Output of a DFT surrogate (not simulated directly).

Q: What does ML-DFT-r2SCAN give for C8H5Cl2NO (P21/c)?
A: The predicted energy band gap is 3.12 eV.